Estimates for ideal, clean interfaces

CuPd(110) coating on Al-terminated Nb2AlC(0001)
functional: ML-predicted r²SCAN+rVV10
remark: this method has passed no lab check, and failed one on pairs that react
work of separation: 4.25 J/m²

cubic TiPtGe(110)/tetragonal LaCuOSe(100) stack
functional: ML-predicted r²SCAN+rVV10
work of separation: 1.66 J/m²

monoclinic BaBiO3(10-1)/tetragonal ZrO2(100) stack
functional: ML-predicted r²SCAN+rVV10
work of separation: 1.88 J/m²

hexagonal Ho(0001)/hexagonal Ti(10-10) stack
functional: ML-predicted r²SCAN+rVV10
work of separation: 3.24 J/m²

tetragonal RuO2(101)/hexagonal NbSe2(0001) stack
functional: ML-predicted r²SCAN+rVV10
work of separation: 0.45 J/m²

tetragonal TiAl(110)/hexagonal VP(10-10) stack
functional: ML-predicted r²SCAN+rVV10
work of separation: 3.18 J/m²

rhombohedral Ni3Se2(01-12)/cubic Lu2Ti2O7(110) stack
functional: ML-predicted r²SCAN+rVV10
remark: this method failed a lab check: work of separation
work of separation: 0.4 J/m²

cubic LaRu2(111)/cubic CaS(100) stack
functional: ML-predicted r²SCAN+rVV10
remark: this method failed a lab check: work of separation
work of separation: 1 J/m²